Ti3ZnN in Pm-3m, (211) surface by ML-r2SCAN → surface energy 2.41 J/m2
Ti₅IrMg₄O₁₆ in #1, (111̄) slab by ML-r2SCAN → surface energy 1.18 J/m2
Fe₂K₂Sb₂O₉ in #165, (112̄0) slab by ML-r2SCAN → surface energy 0.91 J/m2
Ca3Sn2Sb in Cmcm, (010) surface by ML-RPBE → surface energy 0.32 J/m2
pyrochlore Pt₂Er₂O₇, (100) slab by ML-r2SCAN → surface energy 2.42 J/m2
Sc2PdAl in P4/mmm, (001) surface by ML-r2SCAN → surface energy 1.59 J/m2
CdAl2O4 in I41/amd, (116) surface by ML-r2SCAN → surface energy 1.52 J/m2
ordered GaSb₀.₅P₀.₅ in #122, (211) slab by ML-r2SCAN → surface energy 0.81 J/m2
Sr₆N₂Se₃ in #167, (011̄2) slab by ML-r2SCAN → surface energy 0.61 J/m2
MnHoPS in #11, (100) slab by ML-r2SCAN+rVV10 → surface energy 0.96 J/m2
V₈Pt₂O₁₅ in #15, (110) slab by ML-r2SCAN → surface energy 1.16 J/m2
Ru₇Ni₅Cu₄₂CrTm₇ in #143, (101̄1) slab by ML-r2SCAN → surface energy 1.79 J/m2
MnO in #59, (100) slab by ML-PBEsol → surface energy 0.73 J/m2
Pt₃SiC in #63, (150) slab by ML-r2SCAN → surface energy 1.04 J/m2
Au₅Ag₃Sr₄ in #6, (201̄) slab by ML-r2SCAN → surface energy 0.69 J/m2
Se in #142, (110) slab by ML-r2SCAN+D4 → surface energy 0.14 J/m2
IrGeO₄ in #65, (111) slab by ML-r2SCAN → surface energy 1.67 J/m2
NdReOsSi2 in I-4m2, (116) surface by ML-r2SCAN → surface energy 1.85 J/m2
Sn₂CdBeAs₄ in #82, (310) slab by ML-r2SCAN → surface energy 0.72 J/m2
Ta2MnPd8 in C2/m, (201) surface by ML-rev-vdW-DF2 → surface energy 2.16 J/m2
TaVAuC in P-3m1, (01-11) surface by ML-r2SCAN+rVV10 → surface energy 2.27 J/m2
Bi₁₄Zr₃₅HfC₂₂ in #166, (0001) slab by ML-r2SCAN → surface energy 0.09 J/m2
ordered SnTe₀.₈S₀.₂ in #44, (100) slab by ML-r2SCAN+rVV10 → surface energy 0.30 J/m2
ZrSe in I41md, (100) surface by ML-r2SCAN → surface energy 1.46 J/m2